Estimates, from a fitted model

Columns: ML-estimated refractive index; ML-estimated point of fusion [kelvins]; ML-estimated band gap [eV]
In₀.₂₃Ga₀.₇₇As: 3.4, 1300, 1.11
InLiSe₂O₆: 1.8, 1000, 4.86
Nd₂SF₄: 1.9, 1700, 4.37
K₂NaSi₄Ni₂H₅O₁₄: 1.6, 1100, 4.74
MgTlHSO5: 1.7, 890, 5.04
Cs2Na4P6I2O17: 1.6, 1000, 5.66
KPPbO₄: 1.8, 1100, 4.45
sodium nickel orthophosphate (NaNiPO₄): 1.7, 1500, 4.58
PtNi₂Y₂Ba₃O₁₀: 2.1, 2000, 2.28
Ru₃AlO₆: 2.4, 1700, 0.72
Pb₀.₇Sr₀.₃SO₃: 1.9, 1000, 4.24
CdSe0.34S0.66 (P63mc): 2.4, 1600, 2.11
F₂: 1.4, 78, 6.13
PdSrF₆: 1.6, 860, 2.94
Ag13Pb2Au3O13: 2.8, 980, 1.21
Li2Si2Se5: 2.3, 850, 3.10
CsH6ClO7: 1.4, 400, 7.22
SbTaOBr₈: 2.2, 440, 2.03
Al₂Cs₃K₃F₁₂: 1.4, 1100, 9.55
OsMg₆O₇: 2.0, 2200, 2.54
Al4TiO8: 1.9, 2100, 3.87
Ba3Zr1.92Ge0.08S7: 2.7, 1700, 1.34
Cu₁.₀₄Ni₀.₉₆O: 2.8, 1300, 1.38
CaBi0.6Fe0.4GaB2O7: 1.9, 1400, 2.68